Output of a DFT surrogate for known or invented materials:

We ran ML-r²SCAN with HSE06's shift on amorphous Lu$_2$O$_3$-doped ZrO$_2$ (12.4 mol% Lu$_2$O$_3$) (remark: a learned potential made the glass; this method failed a lab check) and found that its estimated Tauc gap energy E$_T$ is 5.13 eV.
We ran ML-r²SCAN with HSE06's shift on amorphous Ta79Bi16Hf5 oxide (remark: a learned potential made the glass; this method failed a lab check) and found that its estimated Tauc gap energy E$_T$ is 4.45 eV.
We ran ML-r²SCAN with HSE06's shift on amorphous Ti72Te16Nb7Ge5 oxide (remark: a learned potential made the glass; this method failed a lab check) and found that its estimated Tauc gap energy E$_T$ is 3.83 eV.
When amorphous Nb$_{0.4}$La$_{0.26}$B$_{0.2}$Si$_{0.14}$O$_{1.31}$N$_{0.44}$ is calculated with ML-r²SCAN with HSE06's shift (remark: a learned potential made the glass; this method failed a lab check), the estimated Tauc gap energy E$_T$ is 3.61 eV.
When amorphous Al50Bi50 oxide is calculated with ML-r²SCAN with HSE06's shift (remark: a learned potential made the glass; this method failed a lab check), the estimated Tauc gap energy E$_T$ is 3.60 eV.
We ran ML-r²SCAN with HSE06's shift on amorphous TeO$_2$-ZrO$_2$-TiO$_2$-MgO (18 mol% ZrO$_2$, 7 mol% TiO$_2$ and 6 mol% MgO, balance TeO$_2$) (remark: a learned potential made the glass; this method failed a lab check) and found that its estimated Tauc gap energy E$_T$ is 3.68 eV.
We ran ML-r²SCAN with HSE06's shift on amorphous Si$_{39}$Ge$_{26}$S$_{25}$Te$_{10}$ (remark: a learned potential made the glass; this method failed a lab check) and found that its estimated Tauc gap energy E$_T$ is 1.03 eV.
When amorphous La87Zr13 oxide is calculated with ML-r²SCAN with HSE06's shift (remark: a learned potential made the glass; this method failed a lab check), the estimated Tauc gap energy E$_T$ is 4.97 eV.
We ran ML-r²SCAN with HSE06's shift on amorphous Se$_{55}$Te$_{38}$Si$_7$ (remark: a learned potential made the glass; this method failed a lab check) and found that its estimated Tauc gap energy E$_T$ is 0.89 eV.
When amorphous Al53Ba34Zr13 oxynitride with 24% N is calculated with ML-r²SCAN with HSE06's shift (remark: a learned potential made the glass; this method failed a lab check), the estimated Tauc gap energy E$_T$ is 3.86 eV.
We ran ML-r²SCAN with HSE06's shift on amorphous Si61Hf22In17 oxide (remark: a learned potential made the glass; this method failed a lab check) and found that its estimated Tauc gap energy E$_T$ is 5.13 eV.
We ran ML-r²SCAN with HSE06's shift on amorphous Si50Fe50 oxide (remark: a learned potential made the glass; this method failed a lab check) and found that its estimated Tauc gap energy E$_T$ is 4.44 eV.
When amorphous Se$_{84}$As$_{16}$ is calculated with ML-r²SCAN with HSE06's shift (remark: a learned potential made the glass; this method failed a lab check), the estimated Tauc gap energy E$_T$ is 1.49 eV.
We ran ML-r²SCAN with HSE06's shift on amorphous Ge$_{0.85}$Si$_{0.15}$O$_2$ (remark: a learned potential made the glass; this method failed a lab check) and found that its estimated Tauc gap energy E$_T$ is 5.10 eV.
When amorphous HfO$_2$-BaO (38 mol% BaO, balance HfO$_2$) is calculated with ML-r²SCAN with HSE06's shift (remark: a learned potential made the glass; this method failed a lab check), the estimated Tauc gap energy E$_T$ is 5.34 eV.
When amorphous Sb$_{45}$Se$_{37}$Ge$_{18}$ is calculated with ML-r²SCAN with HSE06's shift (remark: a learned potential made the glass; this method failed a lab check), the estimated Tauc gap energy E$_T$ is 0.51 eV.
When amorphous Hf$_{0.56}$B$_{0.33}$Si$_{0.11}$O$_{1.52}$N$_{0.21}$ is calculated with ML-r²SCAN with HSE06's shift (remark: a learned potential made the glass; this method failed a lab check), the estimated Tauc gap energy E$_T$ is 4.78 eV.
We ran ML-r²SCAN with HSE06's shift on amorphous SrO-Al$_2$O$_3$-ZrO$_2$-Y$_2$O$_3$ (17.4 mol% ZrO$_2$, 10.5 mol% Al$_2$O$_3$ and 5.8 mol% Y$_2$O$_3$, balance SrO) (remark: a learned potential made the glass; this method failed a lab check) and found that its estimated Tauc gap energy E$_T$ is 4.87 eV.
We ran ML-r²SCAN with HSE06's shift on amorphous Co76Fe24 oxide (remark: a learned potential made the glass; this method failed a lab check) and found that its estimated Tauc gap energy E$_T$ is 3.64 eV.
We ran ML-r²SCAN with HSE06's shift on amorphous Si$_{0.72}$Ta$_{0.28}$O$_{0.55}$N$_{1.06}$ (remark: a learned potential made the glass; this method failed a lab check) and found that its estimated Tauc gap energy E$_T$ is 3.49 eV.
When amorphous HfO$_2$-BaO-Sc$_2$O$_3$ (34.7 mol% BaO and 5.3 mol% Sc$_2$O$_3$, balance HfO$_2$) is calculated with ML-r²SCAN with HSE06's shift (remark: a learned potential made the glass; this method failed a lab check), the estimated Tauc gap energy E$_T$ is 5.38 eV.
We ran ML-r²SCAN with HSE06's shift on amorphous La$_2$O$_3$-TeO$_2$-WO$_3$ (33.3 mol% TeO$_2$ and 21.7 mol% WO$_3$, balance La$_2$O$_3$) (remark: a learned potential made the glass; this method failed a lab check) and found that its estimated Tauc gap energy E$_T$ is 3.96 eV.
We ran ML-r²SCAN with HSE06's shift on amorphous Zr$_{0.78}$Hf$_{0.15}$Si$_{0.07}$O$_2$ (remark: a learned potential made the glass; this method failed a lab check) and found that its estimated Tauc gap energy E$_T$ is 5.16 eV.
We ran ML-r²SCAN with HSE06's shift on amorphous HfO$_2$-La$_2$O$_3$-TeO$_2$ (20.5 mol% La$_2$O$_3$ and 8.4 mol% TeO$_2$, balance HfO$_2$) (remark: a learned potential made the glass; this method failed a lab check) and found that its estimated Tauc gap energy E$_T$ is 4.69 eV.
We ran ML-r²SCAN with HSE06's shift on amorphous Al$_2$O$_3$-ZrO$_2$-Y$_2$O$_3$ (43 mol% Al$_2$O$_3$ and 13.3 mol% Y$_2$O$_3$, balance ZrO$_2$) (remark: a learned potential made the glass; this method failed a lab check) and found that its estimated Tauc gap energy E$_T$ is 5.52 eV.
We ran ML-r²SCAN with HSE06's shift on amorphous Te$_{64}$Ge$_{32}$Si$_4$ (remark: a learned potential made the glass; this method failed a lab check) and found that its estimated Tauc gap energy E$_T$ is 0.51 eV.
When amorphous Ta$_2$O$_5$-Al$_2$O$_3$-ZrO$_2$ (33.3 mol% ZrO$_2$ and 30 mol% Al$_2$O$_3$, balance Ta$_2$O$_5$) is calculated with ML-r²SCAN with HSE06's shift (remark: a learned potential made the glass; this method failed a lab check), the estimated Tauc gap energy E$_T$ is 4.90 eV.
We ran ML-r²SCAN with HSE06's shift on amorphous Si$_{0.58}$Ti$_{0.23}$Y$_{0.19}$O$_{1.43}$N$_{0.31}$ (remark: a learned potential made the glass; this method failed a lab check) and found that its estimated Tauc gap energy E$_T$ is 3.88 eV.
When amorphous Si28Sb6Te58Se8 is calculated with ML-r²SCAN with HSE06's shift (remark: a learned potential made the glass; this method failed a lab check), the estimated Tauc gap energy E$_T$ is 1.18 eV.
We ran ML-r²SCAN with HSE06's shift on amorphous Al$_2$O$_3$-HfO$_2$-La$_2$O$_3$-SiO$_2$ (37.9 mol% Al$_2$O$_3$, 8.6 mol% SiO$_2$ and 5 mol% La$_2$O$_3$, balance HfO$_2$) (remark: a learned potential made the glass; this method failed a lab check) and found that its estimated Tauc gap energy E$_T$ is 5.95 eV.
When amorphous Ga21Ge22Sb5Se52 is calculated with ML-r²SCAN with HSE06's shift (remark: a learned potential made the glass; this method failed a lab check), the estimated Tauc gap energy E$_T$ is 1.08 eV.
We ran ML-r²SCAN with HSE06's shift on amorphous W$_{0.93}$Al$_{0.04}$Ba$_{0.03}$O$_{1.15}$N$_{1.15}$ (remark: a learned potential made the glass; this method failed a lab check) and found that its estimated Tauc gap energy E$_T$ is 2.91 eV.